Values estimated by a neural network for real and hypothetical materials (not calculations).

crystal & symmetry & method & refractive index nc at 589 nm \\
\hline
SrTiO3 & C222_1 & ML-r2SCAN+U shifted to the HSE06 gap & 2.29 \\
Fr3La3Zn6Sn4Pb2Cl36 & P-1 & ML-r2SCAN+rVV10 shifted to the HSE06 gap & 1.95 \\
CaMgP2O7 & P-1 & ML-r2SCAN+U shifted to the HSE06 gap & 1.63 \\
TlTcH2I8 & C2/m & ML-r2SCAN+rVV10 shifted to the HSE06 gap & 2.30 \\
TlAsF6 & R-3m & ML-r2SCAN shifted to the HSE06 gap + SOC & 1.58 \\
Li2ZrGeS4 & P2/m & ML-r2SCAN+rVV10 shifted to the HSE06 gap & 3.34 \\
NaSrBr3 & P4/mbm & ML-r2SCAN+rVV10 shifted to the HSE06 gap & 1.75 \\
KLi6SbO6 & R-3m & ML-r2SCAN shifted to the HSE06 gap & 1.73 \\
YBiV2O8 & I-4m2 & ML-r2SCAN shifted to the HSE06 gap & 2.42 \\
PbTi2O6 & P-31m & ML-r2SCAN shifted to the HSE06 gap & 2.55 \\
Tl2TiF5 & Pnma & ML-r2SCAN+U shifted to the HSE06 gap & 1.80 \\
Lu2O2Te & Pnnm & ML-r2SCAN shifted to the HSE06 gap & 2.61 \\
KCuCrF6 & P-31c & ML-r2SCAN+U shifted to the HSE06 gap & 1.42 \\
HfTiIr2As2 & Pm & ML-r2SCAN shifted to the HSE06 gap & 4.63 \\
BaCaB2O5 & Pbca & ML-r2SCAN shifted to the HSE06 gap & 1.71 \\
Sr2HgP2 & Cmc2_1 & ML-r2SCAN+rVV10 shifted to the HSE06 gap & 3.56 \\
Na2BaO4 & I4_1/a & ML-r2SCAN shifted to the HSE06 gap & 1.78 \\
H2SeS4 & P2_12_12_1 & ML-r2SCAN+rVV10 shifted to the HSE06 gap & 2.42 \\
Ba2CuO2Br & R-3m & ML-r2SCAN+rVV10 shifted to the HSE06 gap & 1.87 \\
Rb6Ni3Te4Se2 & Immm & ML-r2SCAN+rVV10 shifted to the HSE06 gap & 2.36 \\
Rb2Al2O(AsO4)2 & Pnma & ML-r2SCAN+U shifted to the HSE06 gap & 1.59 \\
Tl4Y3BiSe8 & R-3m & ML-r2SCAN shifted to the HSE06 gap + SOC & 3.79 \\
C16H20Se2 & C222_1 & ML-r2SCAN+rVV10 shifted to the HSE06 gap & 1.86 \\
LaY2Hf3Ag3Se12 & Cmc21 & ML-r2SCAN shifted to the HSE06 gap & 3.40 \\